# ML estimates for known or invented materials (not calculations)

According to ML-DFT (r2SCAN), AsMo6Te2 in I4mm has an estimated band gap of 0.00 eV.

According to ML-hybrid DFT (HSE06), AcI3 in P6_3/m has an estimated band gap of 3.77 eV.

According to ML-DFT (r2SCAN), a MgGa2/indium phosphide (110) Schottky contact has an interface energy of 0.34 J/m².

At the ML-r2SCAN+rVV10 level, ZnGaAlTe2Se2 in P1 shows an electron effective mass of 0.33 m_e.

According to ML-r2SCAN with HSE06 band edges, a dinickel silicide/c-BN (001) Schottky contact (remark: this method failed a lab check) has an electron barrier of 3.32 eV.

According to ML-DFT (r2SCAN), neutral v_Mo in RaMo3Se3 in P6_3/m (at the Mo-rich extreme) has a formation energy of 1.56 eV.

At the ML-DFT (r2SCAN) level, LiAlAs2(301) surface in Pca2_1 shows an ionization potential of 4.58 eV.

According to ML-r2SCAN+rVV10 with HSE06 band edges, a Co2MnAl (100)/monoclinic zirconia (11-1) Schottky contact (remark: this method failed a lab check) has an electron barrier of 1.44 eV.

At the ML-DFT (r2SCAN) level, MnPt(01-15) surface in R-3m shows an adsorption energy of F by r2SCAN of -1.17 eV.

At the ML-DFT (r2SCAN) level, the a-SiO2/a-HfO2 interface with Sc–Y oxide interlayer (cation ratio 75:25) (remark: a learned potential made the glass; this method failed a lab check; the HfO2 is largely crystalline) shows a threshold shift of -0.188 V.

At the ML-r2SCAN+rVV10 with HSE06 band edges level, HfSiS/monolayer tin selenide (remark: this method failed a lab check) shows an electron barrier of 1.30 eV.

According to ML-r2SCAN+rVV10, the (11-20) surface of Ta4C3 in R3m has a surface energy of 3.29 J/m2.

According to ML-HSE06+D3, Na3Nb3BiPbNO11 in P-1 has an estimated band gap of 3.07 eV.

According to ML-r2SCAN+rVV10 with HSE06 band edges, bismuth ferrite (11-20)/zinc hexafluorostannate (01-12) has a valence offset (film less substrate) of 2.81 eV.

At the ML-r2SCAN+rVV10 level, GdCuCr4S8 in F-43m shows a shear modulus of 33.7 GPa.

At the ML-r2SCAN+rVV10 level, Sr3SeF3 in R-3 (evaluated at temperature T = 300 K) shows an isotopically pure lattice thermal conductivity of 3.5 W/(m K).

According to ML-r2SCAN+U, LiMgVF6 in P-1 has a bulk modulus of 70 GPa.

According to ML-DFT (r2SCAN), Sr2GaGe2 in C2/m has a plasma frequency of 2.14 eV.

According to ML-r2SCAN+rVV10 with HSE06 band edges, MgMoN2 (10-10)/CuHgS2 (103) (I-42d) has a valence offset (film less substrate) of 0.99 eV.

At the ML-r2SCAN+rVV10 level, Ag2HfSe3(001) surface in C2/m shows an ionization potential of 5.29 eV.

According to ML-DFT (r2SCAN), CaSi2Se5(010) surface in Cmce has a surface energy of 0.12 J/m2.

At the ML-DFT (r2SCAN) level, tellurium in copper at 550 K shows a free energy of segregation to grain boundaries of -0.95 eV.

At the ML-DFT (r2SCAN) level, RbNdO2 in R-3m (remark: without LO-TO splitting) shows a highest zone-center phonon of 442 cm-1.

According to ML-r2SCAN+rVV10, lead sulfide (100) covered by neodymium oxyselenide (0001) (remark: this method failed a lab check) has a work of separation of 0.64 J/m².

According to ML-r2SCAN+rVV10, ordered MgTe0.5Se0.2S0.3 in P2_1/c (temperature: 300) has a mean lattice thermal conductivity with one isotope of each element at 300 K by the Boltzmann equation in r2SCAN of 2.21 W/(m K).

According to ML-r2SCAN+rVV10 with HSE06 band edges, monolayer GaTe on Ru(11-20) (remark: this method failed a lab check) has an electron barrier of 0.88 eV.

According to ML-DFT (r2SCAN), a neutral B vacancy in CePt4B in P6/mmm (B-rich) has a formation energy of 0.63 eV.

According to ML-r2SCAN+rVV10, nickel monoaluminide (110)/monolayer indium monoselenide has a unrelaxed work of separation of 0.37 J/m².

At the ML-DFT (r2SCAN) level, amorphous SiO2/HfO2 with an oxide layer of 75% Ho and 25% Ta (remark: a learned potential made the glass; this method failed a lab check; the HfO2 is largely crystalline) shows a threshold shift of -0.235 V.

According to ML-DFT (r2SCAN), the (0001) surface of RbZr2O2Al in P63/mmc has a work function of 2.17 eV.

At the ML-r2SCAN+rVV10 level, I4/mmm TiAl3(112) on C2/c Li3TaO4(001) (remark: this method failed a lab check) shows a work of separation of 1.25 J/m².

According to ML-DFT (r2SCAN), AgAuSn2 in Fm-3m has a bulk modulus of 78 GPa.